Machine-learning estimates, not calculations

With estimated HSE06, we obtain for a Hf vacancy next to a Cu atom at an interstitial site in baddeleyite-type HfO2 (remark: shallow levels aren't counted) a location of ε(-1/-2) above the valence band edge of 1.9 eV.